The (101) surface of Sc6NbGa4Ir2 (space group Pm) was studied in ML-RPBE, where its energy of sulfur adsorption with the revised Perdew–Burke–Ernzerhof (RPBE) functional equals -3.04 eV. Within ML-r²SCAN+rVV10, non-crystalline Hf₀.₇₇Y₀.₂₃O₀.₈₂₈N₀.₇₀₅ (remark: a learned potential made the glass) is found to have a mass density ρ_m of 8.86 g/cm³.